ML-r2SCAN+rVV10 gives BL Sb2Se3 (remark: this method failed a lab check) an energy per unit area required to separate the layers of 0.302 J m⁻². ML-r2SCAN+rVV10 predicts that GaInBa4 (space group P4/mmm, no. 123) has a predicted bandgap of 0.00 eV. ML-HSE06 with spin-orbit coupling predicts that CuBe7SO7 (space group I4/mmm, no. 139) has a predicted bandgap of 2.45 eV. ML-r2SCAN+rVV10 with HSE06 band edges predicts that Cmc21 SrBi2Ta2O9(110) on Fm-3m Cs2TeCl6(111) has a valence band offset (film relative to the substrate) of -0.06 eV.